crystal & theory & remark & result \\
\hline
Ti(0001) on CaF2(111) (fluorite structure) & ML-r2SCAN+rVV10 with HSE06 band edges & - & Schottky barrier to the conduction band 2.44 eV \\
rhombohedral Ni$_{3}$C(10$\bar{1}$4) on top of monoclinic YTaO$_{4}$(11$\bar{1}$), fit 2 & ML-r2SCAN+rVV10 & this method failed a lab check & W$_{sep}$ 1.58 J/m² \\